Compound, Symmetry, Case, Method, Energy of occupied surface states above the valence band maximum [eV]
C2H8I2CuN4(1 1 -1) surface, "C2/c, No. 15", -, ML-r2SCAN+rVV10, 0.21
yttrium phosphate(1 1 0) surface, "I4_1/amd, No. 141", -, ML-r²SCAN, 0.41
Si3TiO8, P-1, (10-2) surface, ML-r²SCAN, 0.9
Sr2LaGaTe5(0 1 0) surface, "Cmc2_1, No. 36", -, ML-r2SCAN+rVV10, 0.49
Bi2TeSe2, P-3m1, (101) surface, ML-r²SCAN, 0.14
strontium orthosilicate(0 0 1) surface, "Pnma, No. 62", -, ML-r²SCAN, 0.30
Ca2Hf7O16(01-12) surface, "R-3, No. 148", -, ML-r²SCAN, 0.51
gadolinium orthogallate(1 1 -1) surface, "Pc, No. 7", -, ML-r²SCAN, 0.36
HgCd2OS2(3 1 0) surface, "Cmc2_1, No. 36", -, ML-r2SCAN+rVV10, 0.23
CaSiTeO6(0001) surface, "P-6c2, No. 188", -, ML-r²SCAN, 0.30
TiTa2O6(2 1 1) surface, "P4_2/mnm, No. 136", -, ML-r²SCAN, 0.27
Bi4(As2Se6)3(-1 1 1) surface, "P-1, No. 2", -, ML-r2SCAN+rVV10, 0.14
NbVO5, P4/n, (100) surface, ML-r²SCAN, 0.34
La3In3Fe5Mo3O26(11-20) surface, "P6_3/mmc, No. 194", -, ML-r²SCAN, 0.24
BeSr4Se5(1 0 0) surface, "Pnma, No. 62", -, ML-r2SCAN+U, 0.24
Y3Mg2Sb3O14(0001) surface, "R-3m, No. 166", -, ML-r²SCAN, 0.39
strontium arsenate(10-11) surface, "R-3m, No. 166", -, ML-r²SCAN, 0.24
RaSi6ON8(1 1 0) surface, "Imm2, No. 44", -, ML-r²SCAN, 0.22
DyY3S6(3 0 -1) surface, "P2_1/m, No. 11", -, ML-r²SCAN, 0.53
gallium antimonate(0 1 1) surface, "Cmcm, No. 63", -, ML-r²SCAN, 0.35
Gd3Al5O12 garnet(1 0 0) surface, -, -, ML-r²SCAN, 1.2
AgFe(WO4)2(2 0 1) surface, "C2/m, No. 12", -, ML-r2SCAN+U, 0.26
Ba2CuHf2O7(2 0 1) surface, "P-42_1m, No. 113", -, ML-r²SCAN, 0.20
LaYTeO6, P41212, (100) surface, ML-r²SCAN, 0.7
Sb14W2S3O36, R-3, (10-11) surface, ML-r²SCAN, 0.20
GeZrO4(1 0 -1) surface, "P-1, No. 2", -, ML-r²SCAN, 0.40
dicalcium silicate(0 1 2) surface, "P-1, No. 2", -, ML-r²SCAN, 0.49
H7C7BrO2, P-42m, (100) surface, ML-r²SCAN, 0.22
Ba2TiTeO6, Fm-3m, (111) surface, ML-r2SCAN+U, 0.17
MgVO2(PO4), "P2_1/c, No. 14", (1 0 0) slab, ML-r²SCAN, 0.5
TlCd2O2(BO3), "Pbam, No. 55", (1 1 0) slab, ML-r²SCAN, 0.25
potassium pyrosulfate(1 0 0) surface, "P-1, No. 2", -, ML-r²SCAN, 0.27